{"compound": "IIr2Pr3S8", "space_group": "C2/c", "method": "ML-r2SCAN", "polaron binding energy for holes [meV]": 34}
{"compound": "Bi3(TeO6)(LaO3)", "space_group": "C2/m", "method": "ML-r2SCAN", "polaron binding energy for holes [meV]": 205}
{"compound": "Ag2RbS4Sb", "space_group": "P-3", "method": "ML-r²SCAN+rVV10 and r²SCAN", "polaron binding energy for holes [meV]": 39}
{"compound": "CN4Zr2", "space_group": "P-3m1", "method": "ML-r2SCAN", "polaron binding energy for holes [meV]": 148}
{"compound": "Al5NaP4Te2", "space_group": "I-4m2", "method": "ML-r2SCAN", "polaron binding energy for holes [meV]": 32}
{"compound": "ThMgAsN", "space_group": "R-3m", "method": "ML-r2SCAN", "polaron binding energy for holes [meV]": 55}
{"compound": "Ni2O4Zr", "space_group": "C2/m", "method": "ML-r2SCAN", "polaron binding energy for holes [meV]": 202}
{"compound": "ordered ZnGeAs1.5P0.5", "space_group": "C2", "method": "ML-r2SCAN", "polaron binding energy for holes [meV]": 3.3}
{"compound": "SbSiO3", "space_group": "R-3", "method": "ML-r²SCAN+rVV10 and r²SCAN", "polaron binding energy for holes [meV]": 99}
{"compound": "BaHgSe4Sr2", "space_group": "P2/m", "method": "ML-r²SCAN+rVV10 and r²SCAN", "polaron binding energy for holes [meV]": 54}
{"compound": "Li2S3Sn", "space_group": "Imm2", "method": "ML-r2SCAN", "polaron binding energy for holes [meV]": 83}
{"compound": "ORuSe", "space_group": "P213", "method": "ML-r2SCAN", "polaron binding energy for holes [meV]": 17.3}
{"compound": "Al2As5GaGeSiZn", "space_group": "P-1", "method": "ML-r2SCAN", "polaron binding energy for holes [meV]": 5.8}
{"compound": "Ag2CaIn6P11S4", "space_group": "P-1", "method": "ML-r²SCAN+rVV10 and r²SCAN", "polaron binding energy for holes [meV]": 18.7}
{"compound": "CaSc2SiO6", "space_group": "R3", "method": "ML-r2SCAN", "polaron binding energy for holes [meV]": 393}
{"compound": "Cu2S3Si", "space_group": "Imm2", "method": "ML-r2SCAN", "polaron binding energy for holes [meV]": 17.4}